Estimated by a model fitted to DFT

* m-ZrO2, Fe_Zr substitutional defect as a nearest neighbour of the As_O substitutional defect: surrogate HSE06 (remark: shallow levels aren't counted) ε(+4/+3) − E_V 1.57 eV
* bulk hexagonal BN, first-neighbour pair formed by the B-on-N substitution and one Sb atom in place of a host B atom: estimated HSE06 (remark: shallow levels aren't counted) 0/-1 ionization level above the VBM 4.37 eV